None of the values below was calculated or measured; each is a machine-learned estimate of what the named method would yield. Some random noise has been added.

For Co_{Ga}–V_{Ga} in wurtzite GaN (P63mc), ML-HSE gives the binding energy Eb (neutral defects, positive means attraction) as 1.4 eV.
[ML-r²SCAN] The interfacial work of separation (both surfaces relaxed, impurity retained by the one that binds it more strongly) for a layer of Rh(111) on a substrate of SiO2(111) (α-cristobalite type) with 9.5 atoms/nm² of H sandwiched between them (remark: not checked against measurements) is about 0.4 J/m2.
Modelling interstitial vanadium at the buried interface of W-covered Si(111) (remark: an idealized interface) with ML-r²SCAN, one finds that the interfacial dopant segregation energy is about -2.4 eV.
The ML-r²SCAN value of the minimum segregation energy (interface minus semiconductor interior, at the most favourable site) for an extra C atom between lattice sites at the Si(001) face beneath a layer of YSb (remark: an idealized interface) is -2.3 eV.
Using ML-HSE, we find that the binding energy (positive if they attract) (between neutral defects) for the complex formed by an Au interstitial defect and a substitutional Cl impurity in diamond cubic silicon is about 2.5 eV.
If ML-r2SCAN+rVV10 is used for the Ni(111)/TaN(001) (rock salt type) junction incorporating Si at 0.67 monolayer coverage (remark: this method has passed no lab check, and failed one on pairs that react), the resulting relaxed film-substrate work of separation is 2.5 J/m2.
The predicted relaxed work of separation for the interface between Pd(111) and ZrO2(111) (baddeleyite type) containing 5.1 atoms of B per square nanometre (remark: not checked against measurements), using ML-r²SCAN, is 1.1 J/m2.
The binding energy of the complex (energy cost of separating the pair) for neutral pair from neutral constituents obtained with ML-HSE for the Moᵢ-Znᵢ associate in 3C-SiC (F-43m) is 2.2 eV.
Using ML-HSE, we find that the binding energy (positive if they attract) (between neutral defects) for the Mg–S complex (Mg_Sr–S_i) in tetragonal strontium titanate is about 2.1 eV.
This section concerns Ag(111) in contact with Ti-terminated 211 MAX-type Ti2SC(0001) across an interface containing a sheet density of 8.1e14 Mg atoms per cm² (remark: not checked against measurements), whose relaxed work of separation (impurity left on the energetically preferred surface) in ML-r²SCAN is 2.2 J/m2.
According to ML-r²SCAN, the relaxed work of separation (impurity left on the energetically preferred surface) for AgMg(110) on rhombohedral MoB2-type MoB2(10-14) with O at an areal density of 8.6 nm^-2 where the two meet (remark: not checked against measurements) equals 1.8 J/m2.
When the Zn(0001)/β-YF3-type YF3(010) stack with C at an areal density of 11.7 nm^-2 between the layers (remark: not checked against measurements) is treated with ML-r²SCAN, the work of separation (relaxed separated slabs minus the joined interface, per unit area, with the impurity on its preferred side) is 0.3 J/m2.
For a system consisting of a nearest-neighbor Al_Ge–P_Si pair in zincblende Si0.5Ge0.5 (ordered alloy), the ML-HSE binding energy (positive if they attract) (between neutral defects) is 1.9 eV.
If you need the work of separation for Ni(111) in contact with N-terminated ε-Fe2N-type Ta2N(-12-11) across an interface containing 4.9 atoms/nm² of S (remark: this method has passed no lab check, and failed one on pairs that react), ML-r2SCAN+rVV10 gives 2.0 J/m2.
